These calculated values have been blurred a little, so none is exact

With approximate HSE06, we obtain for Si on Hf's site next to Ti on Hf's site in monoclinic HfO2 [P21/c] a (0/-) defect level above the top of the valence band of 3.74 eV.
Calculations on interstitial H adjacent to a vacant O site in theta-Al₂O₃ with approximate HSE06 yield an E_bind (neutral pair from neutral constituents, energy cost of separating the pair) of 2.53 eV.
Calculations on La replacing Zr adjacent to F replacing O in ordered Hf₀.₅Zr₀.₅O₂ [Pc, No. 7] (ordered alloy phase) with approximate HSE06 yield an E_bind (F_O⁺ + La_Zr⁻ -> (F_O-La_Zr)⁰, energy cost of separating the pair) of 0.33 eV.
With approximate HSE06, we obtain for Fe on Ga's site next to Sc on Ga's site in wurtzite GaN [P63mc] an E_bind (Fe_Ga⁰ + Sc_Ga⁰ + h⁺ -> (Fe_Ga-Sc_Ga)⁺, energy cost of separating the pair) of 0.12 eV.